formula & space group & case & theory & remark & result \\
\hline
triclinic Nb5Sb9Se20 & P1 & - & ML-r2SCAN & - & ħω_p 0.8 eV \\
orthorhombic Dy3Co6Sn5 & Immm & - & ML-r2SCAN+rVV10 & - & bulk modulus B 102 GPa \\
trigonal Ta2MoS4Se2 & P3m1 & - & ML-HSE06 & - & estimated band gap 0.0 eV \\
junction between GaSb0.125As0.875 and AlP0.3125As0.6875, (001) orientation, at the in-plane lattice constant of GaAs & - & - & ML-HSE06 with spin–orbit coupling & this method failed a lab check & conduction-band edge of AlAs0.6875P0.3125 above that of GaAs0.875Sb0.125 0.0 eV \\
Si0.66Al0.18Ge0.09Y0.07O1.88 glass & - & - & ML-r2SCAN+rVV10 & a learned potential made the glass & density 2.7 g/cm^3 \\
interface between Cu3Au (111) and TiO2 (101) (rutile type) & - & - & ML-r2SCAN+rVV10 with HSE06 band edges & - & electron injection barrier 0.4 eV \\
Mo2B on ZnSe(110) & - & - & ML-r2SCAN with HSE06 band edges & this method failed a lab check & electron injection barrier 0.8 eV \\
hexagonal Fr2Al8Ge3Te11 & P63mc & - & ML-PBEsol & - & formation energy -0.4 eV/atom \\
trigonal Na3Cd3Fe2Cu13S14(01-11) & P3m1 & - & ML-r2SCAN & - & ionization potential (IP) 4.6 eV \\
Al0.7Si0.21Y0.09O1.6 glass & - & - & an ML model of a learned potential & - & density 3.0 g/cm^3 \\
R-3m PdCoO2(01-12) on I-42d AgGaSe2(101) & - & - & ML-r2SCAN+rVV10 with HSE06 band edges & this method failed a lab check & electron injection barrier 0.5 eV \\
Hf & P63/mmc & dilute Ti solute & ML-r2SCAN & - & dissolution energy from the elemental solute 0.2 eV \\
R-3m PtCoO2 (01-12)/P63/mmc WB2 (0001) stack & - & - & ML-r2SCAN+rVV10 & this method failed a lab check & work of separation 4.1 J/m² \\
S0.54Si0.33Ga0.13 glass & - & - & ML-r2SCAN+D3 & a learned potential made the glass & energy of formation per atom -0.5 eV/atom \\
tetragonal CdBr & P42 & - & ML-HSE06 & - & estimated band gap 2.7 eV \\
monoclinic La4AgO7 & C2/m & - & ML-HSE06 & - & estimated band gap 1.1 eV \\
tetragonal Fe2Pt9Ga & P4/mmm & - & ML-r2SCAN & - & ħω_p 3.8 eV \\
La3PdSb2 & P4/mmm & - & ML-r2SCAN & - & bulk modulus B 61 GPa \\
Y0.71Ga0.21Zr0.08O1.54 glass & - & - & ML-r2SCAN & a learned potential made the glass & static dielectric constant 18 \\
junction between Ga0.8125Al0.1875N and Mg0.125Cd0.25Zn0.625O, (10−10) orientation, at the in-plane lattice constant of ZnO & - & - & ML-HSE06 with spin–orbit coupling & this method failed a lab check & valence-band edge of Al0.1875Ga0.8125N above that of Mg0.125Cd0.25Zn0.625O -0.1 eV \\
orthorhombic NbW3Mn2(132) & Imma & - & ML-r2SCAN & - & specific surface energy 2.9 J/m² \\
rhombohedral HfW4N5 & R-3m & - & ML-r2SCAN & - & estimated band gap 0.0 eV \\
interface between TiAl (101) and bixbyite-structured Y2O3 (110) & - & - & ML-r2SCAN+rVV10 & this method failed a lab check & work of separation 1.5 J/m² \\
orthorhombic FeGe2O4 & Imma & - & ML-r2SCAN+U and HSE06 & - & low-frequency dielectric constant 17 \\